Surrogate-model predictions

Ge-I, defect pair of a substitutional C atom and a substitutional Mg atom (CGe–MgGe) by ML-HSE06 hybrid DFT -> complex binding energy (isolated defects minus complex) for neutral defects 0.76 eV